{"compound": "Ru (11-20) contact to 1L-h-BN", "method": "ML-r²SCAN+rVV10 with HSE06 band edges", "remark": "this method failed a lab check", "Ec − EF at the interface [eV]": 2.25}
{"compound": "RuAl (110) contact to 1L-MoSe2", "method": "ML-r²SCAN+rVV10 with HSE06 band edges", "remark": "this method failed a lab check", "Ec − EF at the interface [eV]": 0.82}
{"compound": "monolayer SnSe on ZrSiTe", "method": "ML-r²SCAN+rVV10 with HSE06 band edges", "remark": "this method failed a lab check", "Ec − EF at the interface [eV]": 1.42}
{"compound": "Sn (100) contact to 1L-BiOCl", "method": "ML-r²SCAN+rVV10 with HSE06 band edges", "remark": "this method failed a lab check", "Ec − EF at the interface [eV]": -0.23}
{"compound": "Mg (10-10) contact to 1L-GaTe", "method": "ML-r²SCAN+rVV10 with HSE06 band edges", "remark": "this method failed a lab check", "Ec − EF at the interface [eV]": 0.38}
{"compound": "TiSe2 contact to 1L-GaSe", "method": "ML-r²SCAN+rVV10 with HSE06 band edges", "remark": "this method failed a lab check", "Ec − EF at the interface [eV]": 2.05}
{"compound": "monolayer PbI2 on Td-WTe2", "method": "ML-r²SCAN+rVV10 with HSE06 band edges", "remark": "this method failed a lab check", "Ec − EF at the interface [eV]": 0.41}
{"compound": "Cu (110) contact to 1L-WSSe (S side down)", "method": "ML-r²SCAN+rVV10 with HSE06 band edges", "remark": "this method failed a lab check", "Ec − EF at the interface [eV]": 0.42}